Ga3La3Ge2 in P4/m | ML-DFT (r2SCAN) (remark: without LO-TO splitting) | highest optical phonon frequency at Γ 222 cm-1
NiAl(111)/PtS(100) interface | ML-r²SCAN+rVV10 with HSE06 band edges (remark: this method failed a lab check) | electron Schottky barrier 0.76 eV